Predictions of a model fitted to DFT for possibly hypothetical materials (not first-principles results):

ML-r2SCAN predicts that a Eu/CdSe(000-1) Schottky contact has an interface energy of -4.57 J/m².
ML-r2SCAN gives rhombohedral Mn4 Rh1 S8 in No. 160 a shear modulus of 31.4 GPa.
ML-r2SCAN predicts that tetragonal Al8 Cu1 Ir2 Sr2 in No. 139 has a formation energy of -0.54 eV/atom.
ML-r2SCAN+rVV10 gives a-GeSbTeSe (atomic ratio Ge:Sb:Te:Se = 20:5:58:17) (remark: a learned potential made the glass) a formation energy of 0.00 eV/atom.
ML-r2SCAN gives a ZrB<sub>2</sub>/O-terminated diamond(001) Schottky contact an interface energy of -3.48 J/m².
ML-r2SCAN predicts that Sn12Ge8Au5 in P4/mmm has a plasma frequency of 4.29 eV.
ML-r2SCAN gives rhombohedral Ca3 Na2 Nb2 O9 in No. 155 (remark: without LO-TO splitting) a highest zone-center phonon of 793 cm-1.
ML-r2SCAN predicts that the orthorhombic Ca1 Ge1 S3(010) surface in No. 36 has an ionization potential of 6.64 eV.